Machine-learning estimates, not calculations

Q: What does estimated r2SCAN+rVV10 give for a film of Ca(110) on KI(110) (remark: this method failed a lab check: work of separation)?
A: The work of separation is 0.33 J/m².